A fitted model's guesses for known or invented materials.

| formula | theory | remark | effective work function [eV] |
|---|---|---|---|
| crystalline AlRu gate electrode on a-SiO<sub>2</sub> | ML-r2SCAN | a learned potential made the glass; this method failed a lab check | 4.3 |